Properties predicted by machine learning (not first-principles results):

Calculations on a Bi-on-P antisite (Bi_{P}) in Bi3O14P3 (No. 5) with ML-r2SCAN with HSE06 band edges (remark: further charges may be stable) yield a (0/−) level relative to the valence band maximum of 2.50 eV. With ML-r2SCAN+rVV10 with HSE06 band edges, we obtain for a Te atom occupying an As lattice site (Te_{As}) in SeAs2 (No. 14) (remark: further charges may be stable) a (0/−) level relative to the valence band maximum of 0.91 eV. Calculations on ML WSSe (Se side down) contacted by VTe2 with ML-r2SCAN+rVV10 yield a W_ad (unrelaxed) of 0.29 J/m². Calculations on amorphous Ge40As22Se38 with ML-DFT-HSE06 (remark: a learned potential made the glass) yield an estimated band gap E_g excluding band-tail states of 1.70 eV. With ML-r2SCAN+rVV10, we obtain for amorphous Ge28Zr5Te67 (remark: a learned potential made the glass) an E-modulus of 22.5 GPa. Calculations on ML GaTe contacted by Bi(0001) with ML-r2SCAN+rVV10 yield a W_ad (unrelaxed) of 0.23 J/m². Calculations on Cs2Gd6N2Te7 (C2/m) with ML-r2SCAN+rVV10 yield an estimated E_gap of 1.06 eV. Calculations on V6PtSb (Pm-3) with ML-PBEsol + SOC yield an electron-phonon resistivity at 300 K of 169 μΩ·cm.